Estimates, from a fitted model

For each compound: ML-estimated highest zone-centre phonon frequency [cm⁻¹]; ML-estimated volume per atom [Å³]
lutetium lead oxide (Lu₁₀Pb₆O₂₁): 621 15.03
Ni₂S₈Te₃: 415 22.0
potassium iron arsenide (KFeAs): 287 23.4
rhombohedral AsFeSe₃ (R3̄): 314 22.7
beryllium yttrium holmium oxide (BeY₁.₉₄Ho₀.₀₆O₄): 923 13.09
CuO₆Ta₂: 901 11.36
O₇Si₂Sn₃: 976 15.70
Sr3Se2O: 293 25.8
K2In3CuTe6: 196 34.3
sodium tin chloride (Na₂SnCl₆): 320 26.4
C₄ClN₄Rb: 2347 18.57
Ag2MnGeSe4 (Pmn21): 283 25.0
Br₅FeH₂K₂O: 1368 24.9
In0.12Al0.88Sb: 332 29.5
Ga₂Si: 321 19.26
iron manganese cobalt oxide (Fe₂MnCoO₆): 663 9.99